Calculated results with some random noise added

At the approximate HSE06 hybrid DFT level, a N atom occupying an O lattice site neighboring a N atom occupying an O lattice site in monoclinic HfO2 (P2_1/c) shows a trap level Et − Ev (2+/+) of 2.48 eV.

At the approximate HSE06 hybrid DFT level, a Si-site vacancy neighboring a Si-site vacancy in 4H-SiC (remark: v_Si–v_Si(-1) can rearrange into a lower defect; v_Si–v_Si(-2) can rearrange into a lower defect; the host may rearrange around v_Si–v_Si(-1)) shows a trap level Et − Ev (-/2-) of 2.27 eV.

According to approximate HSE06 hybrid DFT, Mg on Al's site next to Mg on Al's site in wurtzite AlN (P63mc) has a trap level Et − Ev (+/0) of -0.06 eV.

According to approximate HSE06 hybrid DFT, a P atom occupying a Si lattice site neighboring a B atom occupying a Si lattice site in Si2N2O (Cmc2_1) has a trap level Et − Ev (+/0) of 0.39 eV.